Rough figures, taken from calculations and perturbed at random

* cubic AlAs, nearest-neighbour pair of the V_As defect and one Be atom in place of a host Al atom: approximate HSE06 binding energy (attraction positive) for Be_Al(-1) + v_As(+3) → Be_Al–v_As(+2) 1.93 eV
* α-quartz SiO2 (P3221), nearest-neighbor pair of a V_Si vacancy and substitutional zirconium on the silicon sublattice: approximate HSE06 (remark: a lower state of Zr_Si–v_Si(+1) may be missing; Zr_Si–v_Si can rearrange into a lower defect) binding energy (Fermi level at the valence band's top) 4.09 eV
* sapphire (Al2O3), Ca on Al's site next to Cl on O's site: approximate HSE06 defect-pair binding energy for Ca_Al(+1) + Cl_O(+1) → Ca_Al–Cl_O(+2) 0.74 eV
* 4H-SiC, Be_Si-Ga_Si complex: approximate HSE06 binding energy associated with Be_Si(0) + Ga_Si(0) → Be_Si–Ga_Si(0) 0.05 eV
* silicon, nearest-neighbor pair of Pt at a Si site and an Al_Si substitution: approximate HSE06 binding energy of the complex formed via Al_Si(-1) + Pt_Si(+1) → Al_Si–Pt_Si(0) 1.15 eV
* Si2N2O (Cmc21), P on Si's site next to P on Si's site: approximate HSE06 (remark: some electrons of P_Si–P_Si(-4) may be the host's own; P_Si–P_Si(-4) may not be converged; some electrons of P_Si(-3) may be the host's own) binding energy at E_F = the conduction band's bottom -1.65 eV
* hexagonal La2O3, F_O-V_O pair: approximate HSE06 binding energy when E_F lies at the conduction band's bottom 0.24 eV
* rock-salt MgO, N on O's site next to N on O's site: approximate HSE06 binding energy (positive if they attract) (N_O(-1) + N_O(-1) → N_O–N_O(-2)) -0.82 eV
* wurtzite AlN (P63mc), substitutional Y on the Al site immediately neighbouring a single B atom replacing Al: approximate HSE06 binding energy of the pair in charge state +1 0.83 eV
* C (Fd-3m), nearest-neighbor pair of substitutional B on the C sublattice and Al in place of one C atom: approximate HSE06 pair binding energy (Al_C(-1) + B_C(-1) → Al_C–B_C(-2)) -2.93 eV
* bulk 2H-MoS2, nitrogen substituting for sulfur paired with an extra, interstitial hydrogen atom: approximate HSE06 binding energy with the Fermi level at the conduction band's bottom 1.84 eV
* zinc-blende InP, nearest-neighbor pair of substitutional O on the P sublattice and O substituting for P: approximate HSE06 binding energy (positive if they attract) (Fermi level at the conduction band's bottom) 1.1 eV
* wurtzite GaN, F interstitial beside Al in place of one Ga atom: approximate HSE06 (remark: Al_Ga–F_i can rearrange into a lower defect; F_i can rearrange into a lower defect) neutral-state association energy 0.49 eV
* bixbyite Sc2O3, N on O's site next to N on O's site: approximate HSE06 (remark: the host may rearrange around N_O–N_O(+4)) energy released by the reaction N_O(+2) + N_O(+2) → N_O–N_O(+4) 2.73 eV
* zinc-blende GaAs, H_i interstitial beside a Si_Ga substitution: approximate HSE06 pair binding energy for a Fermi level at the conduction band's bottom 1.27 eV
* SiGe, ordered as zinc blende (the real alloy is random), carbon atom occupying a silicon site paired with a vacant germanium site: approximate HSE06 (remark: C_Si–v_Ge(-1) can rearrange into a lower defect; C_Si(0) can rearrange into a lower defect; v_Ge(-1) can rearrange into a lower defect) binding energy at E_F = mid-gap -0.04 eV
* hafnon, HfSiO4, H_i-H_i pair: approximate HSE06 binding energy of the neutral pair 4 eV
* cubic BN, C-on-B substitution adjacent to C occupying one B site: approximate HSE06 binding energy of the pair in charge state 0 1.41 eV
* wurtzite ZnO, Sn_Zn substitution beside aluminum substituting for zinc: approximate HSE06 energy lowering upon pairing, Al_Zn(+1) + Sn_Zn(+1) + e⁻ → Al_Zn–Sn_Zn(+1) -0.05 eV
* CaF2 (Fm-3m), Y_Ca-V_Ca pair: approximate HSE06 (remark: the host may rearrange around v_Ca(0)) neutral complex dissociation energy 8.02 eV
* InGaZnO4 (P2/m), O vacancy paired with a Zn vacancy, an ordered alloy: approximate HSE06 (remark: the host may rearrange around v_Zn(0)) binding energy (positive if they attract) (v_O(+2) + v_Zn(0) → v_O–v_Zn(+2)) 0.3 eV
* monoclinic HfO2 (P21/c), complex of substitutional Sr on the Hf site and W at a site normally held by Hf at nearest-neighbour separation: approximate HSE06 binding energy (positive if they attract) (Sr_Hf(-2) + W_Hf(0) → Sr_Hf–W_Hf(-2)) 0.2 eV
* bixbyite Y2O3, complex of a N_O substitution and substitutional nitrogen on the oxygen sublattice: approximate HSE06 (remark: N_O–N_O(+4) may not be converged; the host may rearrange around N_O–N_O(+4)) binding energy (attraction positive) for N_O(+2) + N_O(+2) → N_O–N_O(+4) 2.97 eV
* germanium, As_Ge-C_Ge pair: approximate HSE06 binding energy, neutral complex from neutral partners -0.28 eV
* HfZrO4 (Pc), complex of tantalum replacing a hafnium atom and a missing zirconium atom, an ordered alloy: approximate HSE06 (remark: Ta_Hf–v_Zr can rearrange into a lower defect; v_Zr can rearrange into a lower defect) complex binding energy, Ta_Hf(0) + v_Zr(-4) → Ta_Hf–v_Zr(-4) 0.22 eV
* monoclinic ZrO2, 1NN complex of Ge occupying one Zr site with a single F interstitial: approximate HSE06 (remark: Ge_Zr–F_i(+2) can rearrange into a lower defect; Ge_Zr–F_i can rearrange into a lower defect; the host may rearrange around Ge_Zr–F_i(+2); F_i(+1) can rearrange into a lower defect; F_i can rearrange into a lower defect) complex binding energy with E_F at the host's own trapped hole's level 0.79 eV
* zinc-blende GaSb, Ga on Sb's site next to Si on Sb's site: approximate HSE06 stabilization energy of the pair in Ga_Sb(-2) + Si_Sb(-1) → Ga_Sb–Si_Sb(-3) -0.24 eV
* β-Ga2O3 (C2/m), nearest-neighbour pair of the O monovacancy and the Li_Ga substitutional defect: approximate HSE06 energy lowering upon pairing, Li_Ga(-1) + v_O(+2) → Li_Ga–v_O(+1) 1.77 eV
* β-Si3N4, single Mg atom replacing Si directly beside B at a site normally held by Si: approximate HSE06 (remark: the host may rearrange around B_Si–Mg_Si(+1)) energy gain upon B_Si(0) + Mg_Si(0) + h⁺ → B_Si–Mg_Si(+1) 0.83 eV
* zinc-blende CdTe, Te vacancy beside a vacancy on the Te site: approximate HSE06 complex binding energy for total charge +2 0.68 eV
* cuprite (Cu2O), vacancy of O next to a vacancy of O: approximate HSE06 complex binding energy for total charge -1 0.24 eV